Output of a DFT surrogate for possibly hypothetical materials.

When a calcium carbonate(10-14) slab (R-3c, No. 167) is calculated with ML-DFT (r2SCAN), the ionization energy is 6.20 eV.

We ran ML-DFT (r2SCAN) on the (112) surface of V2Co2Ni2TiGe (P-4m2) and found that its γ_surf is 2.16 J/m^2.

We ran ML-DFT (r2SCAN) on BeB₂O₄ (P-6c2, No. 188) and found that its me* is 0.64 m0.

When GaIn₃Sr₂As₄ (P3m1, No. 156) is calculated with ML-DFT (r2SCAN), the bulk modulus B0 is 50.2 GPa.

We ran ML-hybrid DFT (HSE06) on C₄Ag₃NaO₄ (Pbcm, No. 57) and found that its predicted band gap is 2.44 eV.

When Gd₄La₅Sb₉O₃₆ (I-4m2, No. 119) (at 300 K) is calculated with ML-DFT (r2SCAN), the isotopically pure lattice thermal conductivity is 4.5 W m-1 K-1.

We ran ML-DFT (r2SCAN) on an AlPtLi₂(21-31) slab (P-6, No. 174) and found that its workfunction is 3.40 eV.

When amorphous Ge9Te91 is calculated with ML-r²SCAN with HSE06's shift (remark: a learned potential made the glass; this method failed a lab check), the predicted optical band gap Eg from the Tauc plot is 0.51 eV.

We ran ML-r²SCAN+rVV10 with HSE06 band edges on Zn(0001) on LiYF4(112) (scheelite structure) and found that its Schottky barrier height for electrons is 3.82 eV.

We ran ML-DFT (r2SCAN) on B/Fe site exchange in GaFe₁₀B₃ (Fm-3m, No. 225) (charge: 0) and found that its formation energy of a close antisite pair is 1.99 eV.

When InPS₄ (Pnma, No. 62) is calculated with ML-hybrid DFT (HSE06), the εs is 9.3.

We ran ML-DFT (r2SCAN) on cesium strontium chloride (Pnma, No. 62) and found that its enthalpy of formation is -2.66 eV atom⁻¹.

When melt-quenched amorphous germanium-selenium-sulfur (23 at.% Ge, 63 at.% Se and 14 at.% S) is calculated with ML-r²SCAN+D3 (remark: a learned potential made the glass), the formation energy is -0.12 eV atom⁻¹.

We ran ML-r²SCAN+rVV10 on Ba₅N₄ (I4/m, No. 87) and found that its plasma frequency is 1.33 eV.

We ran ML-r²SCAN+rVV10 with HSE06 band edges on the cubic gold(111)/cubic lithium fluoride (100) interface, lattice match 2 (remark: this method failed a lab check) and found that its Schottky barrier height for electrons is 5.58 eV.

When NH₄YO₂(BaO₄)·3H₂O (P2₁, No. 4) is calculated with ML-r²SCAN+rVV10, the enthalpy of formation is -1.57 eV atom⁻¹.

We ran an ML model of a dielectric-dependent hybrid+SOC on the BiAlxSc1−xO3 (x = 0.5)–SrxPb1−xTiO3 (x = 0.5) heterointerface, strained to KTaO3 (001) (remark: this method failed a lab check) and found that its barrier height for electrons going from BiAl₀.₅Sc₀.₅O₃ to Sr₀.₅Pb₀.₅TiO₃ is -0.34 eV.

We ran ML-r²SCAN with HSE06's shift on melt-quenched amorphous Ta₁₇.₆Ba₆.₅Ge₄.₆Ti₃.₉O₆₇.₄ (remark: a learned potential made the glass; this method failed a lab check) and found that its predicted optical band gap Eg from the Tauc plot is 4.60 eV.

When Li on the Cd site in CdMg₃Te₄ (P-4m2, No. 115) is calculated with ML-r²SCAN+rVV10 with HSE06 band edges (remark: further charges may be stable), the acceptor level (0/-1) above Ev is 0.48 eV.

We ran ML-DFT (r2SCAN) on an AlIrFeSi(110) slab (F-43m, No. 216) and found that its γ_surf is 1.74 J/m^2.

We ran ML-r²SCAN+rVV10 with HSE06 band edges on trigonal magnesium antimonide (10-11)/orthorhombic potassium peroxide (110), lattice match 2 and found that its barrier height for holes going from Mg₃Sb₂ to KO is 2.41 eV.

When amorphous Ga7Ge4Sb2Te87 is calculated with ML-r²SCAN+D3 (remark: a learned potential made the glass), the predicted band gap Eg excluding band-tail states is 0.86 eV.

We ran ML-hybrid DFT (HSE06) on a CoTlO₃(010) slab (Pnma, No. 62) (from the bulk band edges) and found that its ionization energy is 6.96 eV.

We ran ML-DFT (r2SCAN) on Tb6GaGe (Fm-3m) and found that its enthalpy of formation is -0.37 eV atom⁻¹.